Estimated by a model fitted to DFT

Formula; Functional; Interface separation energy [J/m²]
PtTe2(0001)/Mo3Ga(100) interface; surrogate r²SCAN+rVV10; 2.4